Estimates, from a fitted model

CsLaO2 (R-3m) is known to have a room-temperature ML-estimated lattice constant c of 13.85 Å.

H7Br4N (R3c) is known to have a room-temperature ML-estimated lattice constant c of 9.00 Å.